Rough figures, taken from calculations and perturbed at random.

Next is a Ca substitutional on Y paired with a Hf substitutional on Y (Ca$_{Y}$–Hf$_{Y}$) in bixbyite Y$_{2}$O$_{3}$, where approximate HSE06 puts the (-1/0) thermodynamic transition level above the valence band edge at 5.52 eV.
Modelling single-layer MoTe$_{2}$/graphite with approximate r2SCAN+rVV10, one finds that the unrelaxed separation energy per unit area is 1.0 J m-2.
Turning to the CdSe/CdSSe (87.5% Se) interface, (110) orientation, at the in-plane lattice constant of InP, the approximate HSE06 with spin–orbit coupling conduction band offset E$_{c}$(CdS$_{0.125}$Se$_{0.875}$) − E$_{c}$(CdSe) amounts to about 0.0 eV.
As for a Ga antisite on the Zn site paired with H at an interstitial site (Ga$_{Zn}$–H$_{i}$) in ZnGaInO$_{4}$ (P2/m, #10, alloy with ordered site occupancy) (remark: at or just beyond a band edge in HSE06), the (0/+2) thermodynamic transition level above the valence band edge with approximate PBE0 comes out at about 3.58 eV.
Based on approximate HSE06, the E$_{b}$ (neutral pair from neutral constituents, > 0 is attractive) for a Cd substitutional on Ga paired with a Li substitutional on Ga (Cd$_{Ga}$–Li$_{Ga}$) in wurtzite GaN (remark: the host may rearrange around Cd_Ga–Li_Ga(0)) is estimated at 1.1 eV.
The (-2/0) thermodynamic transition level below the conduction band edge that approximate HSE06 assigns to Al on Hf's site next to La on Hf's site in monoclinic HfO2 (P21/c) (remark: the host may rearrange around Al_Hf–La_Hf(0)) is 4.07 eV.
Next is zinc sitting on gallium or indium sites where the In$_{0.5}$Ga$_{0.5}$As layer meets the underlying InP(001) (areal density 0.72 × 10¹⁴ cm⁻²), where approximate r²SCAN puts the dopant energy at the interface relative to that in bulk In$_{0.5}$Ga$_{0.5}$As at 0.02 eV.
Within approximate HSE06 with spin–orbit coupling, the change in electron Schottky barrier height for S_Ge on the film side of the a-Ti$_{0.50}$(Si,Ge)0.50/Si$_{0.5}$Ge$_{0.5}$ contact (sample 20, site 2, neighbors: 2 Ti + 2 Ge + 2 Si) (remark: the film changed) comes to 0.1 eV.
With approximate HSE06, the metastable (-1/0) thermodynamic transition level above the valence band edge for an Al substitutional on La paired with a Si substitutional on La (Al$_{La}$–Si$_{La}$) in A-type La$_{2}$O$_{3}$ is 3.98 eV.
Within the approximate HSE06 approximation, the E$_{b}$ ((P$_{Si}$-Si$_{Hf}$)$^{-5}$ formed from P$_{Si}^{-3}$ + Si$_{Hf}^{-2}$, > 0 is attractive) for a P substitutional on Si paired with a Si antisite on the Hf site (P$_{Si}$–Si$_{Hf}$) in hafnon (HfSiO$_{4}$) (remark: P_Si–Si_Hf(-5) can rearrange into a lower defect; P_Si–Si_Hf(-5) may not be converged; some electrons of P_Si(-3) may be the host's own) takes the value 1.1 eV.
The predicted upper limit of the migration energy for three-dimensional diffusion for interstitial Sn (Sn$_{i}$) diffusion in ordered crystalline ZnGaInO$_{4}$ (P2/m, #10, 2+ charge state) (remark: r2SCAN's barrier changed by -0.48 eV from the smaller supercell to the larger, so it may not be converged in the cell's size; In r2SCAN a form with the displaced host atom further from the guest, or the host further rearranged, lies up to 0.3 eV below the lowest compact form), using approximate r²SCAN, is 2.2 eV.
